Predictions of a model fitted to DFT for possibly hypothetical materials (not simulated directly):

Ta [Im-3m], dilute Au solute by ML-r2SCAN meta-GGA => solution energy relative to the elemental solute -0.37 eV
amorphous Zr54Nb39Sr7 oxide by ML-r2SCAN+rVV10 (remark: a learned potential made the glass) => tensile modulus 105 GPa
(011)-oriented HfMoTi<sub>2</sub> surface [Immm, #71] by ML-r2SCAN meta-GGA => surface formation energy 2.12 J/m2
In0.3125Ga0.6875As0.1875P0.8125/In0.5Al0.375Ga0.125P on GaAs(110) by ML-HSE06 with spin–orbit coupling (remark: this method failed a lab check) => ΔE<sub>c</sub> (In<sub>0.5</sub>Al<sub>0.375</sub>Ga<sub>0.125</sub>P relative to In<sub>0.3125</sub>Ga<sub>0.6875</sub>As<sub>0.1875</sub>P<sub>0.8125</sub>) 0.06 eV
GeS<sub>6</sub>SiSn [P6<sub>3</sub>22, #182] by ML-r2SCAN+rVV10 => m<sub>h</sub>* 1.30 m_e
rubidium thallium lithium fluoride Rb$_{2}$TlLiF$_{6}$ [Fm$\bar{3}$m] by ML-HSE06 hybrid DFT => high-frequency dielectric constant ε<sub>∞</sub> 2.27
Al<sub>0.3125</sub>Ga<sub>0.6875</sub>As/In<sub>0.5</sub>Al<sub>0.5</sub>As<sub>0.5</sub>P<sub>0.5</sub>, pseudomorphic on AlAs(001) by ML-HSE06 with spin–orbit coupling (remark: this method failed a lab check) => ΔE<sub>v</sub> (Al<sub>0.3125</sub>Ga<sub>0.6875</sub>As relative to In<sub>0.5</sub>Al<sub>0.5</sub>As<sub>0.5</sub>P<sub>0.5</sub>) 0.24 eV
Hf4B [Pm-3m] by ML-r2SCAN meta-GGA => estimated bandgap energy 0.00 eV
RaSr3Ti8Fe4O26 [C2/m] by ML-r2SCAN+U => m<sub>h</sub>* 3.9 m_e
Re<sub>3</sub>Cr on a-SiO<sub>2</sub> by ML-r2SCAN meta-GGA (remark: a learned potential made the glass; this method failed a lab check) => WF_eff 4.22 eV
(10-1)-oriented CsGa<sub>2</sub>Te<sub>4</sub>Y<sub>3</sub> surface [P2/m, #10] by ML-r2SCAN+rVV10 => surface formation energy 0.39 J/m2
Al<sub>2</sub>GeN<sub>4</sub>Zn [I-42m, #121], O<sub>N</sub> by ML-HSE06 hybrid DFT (remark: further charges may be stable) => acceptor ionization energy (0/-) 4.09 eV